| Crystal | Functional | Remark | Hole barrier [eV] |
|---|---|---|---|
| Nb4N5 contact to InGaP2(001) | ML-r2SCAN with HSE06 band edges | this method failed a lab check | 0.9 |